{"formula": "InSb3S6", "sg": "P21/m", "xc": "ML-r²SCAN and r²SCAN+rVV10", "static dielectric constant κ": 33.8}
{"formula": "ScCoPr2O6", "sg": "P21/c", "xc": "ML-r²SCAN+U and HSE06", "static dielectric constant κ": 18.9}